Estimates, from a fitted model

For each compound: ML-estimated lattice parameter a [Å]; ML-estimated total thermal conductivity [W m⁻¹ K⁻¹]
PtInV4O8 (space group Fd-3m, #227) = 9.46, 3.3
KB6Br6 (space group Pa-3) = 10.91, 1.4
Tm6SiSb2 (space group P-62m, #189) = 8.62, 3.6
HfRh0.6Ni0.4 (space group Pm-3m, #221) = 4.004, 15
Co0.97Mn0.03OF (space group R-3m, #166) = 3.998, 7.9
CuSrGe3 (space group I4mm, #107) = 4.429, 37
CsHg2EuTe4 (space group I-4) = 8.88, 0.46
La0.96Ca0.04H0.92I2 (space group P6_3/mmc, #194) = 4.538, 2.0
cesium calcium iodide (space group Pm-3m, #221) = 6.47, 0.63
BN0.5P0.5 (space group P-6m2, #187) = 3.168, 100
Rb2MgF4 (space group I4/mmm) = 4.216, 2.1
AuKCs2Cl6 (space group I4/mmm, #139) = 8.77, 0.61
Rb2PbAg6O6 (space group R-3, #148) = 9.52, 0.66
Ni4MgTb (space group F-43m, #216) = 6.94, 25
SiSb3 (space group R-3m, #166) = 6.43, 14
SnTe0.98O0.02 (space group Fm-3m, #225) = 6.34, 3.5
Ca3.76Ce0.24Bi3 (space group I-43d, #220) = 10.93, 0.77
Tl2Te3I12O (space group R-3m, #166) = 11.09, 0.36
Mg3Zr3Te (space group Fd-3m, #227) = 10.95, 7.0
Mn0.76Fe0.24NiGe (space group P63/mmc) = 4.506, 8
Bi2Si2O7 (space group Fd-3m, #227) = 10.21, 2.5
Pd7Al21Er6 (space group P4/mbm, #127) = 6.48, 24
Gd2B2Ni5 (space group R-3m) = 5.857, 12
Sn2Co3S1.63O0.37 (space group R-3m, #166) = 5.489, 2.2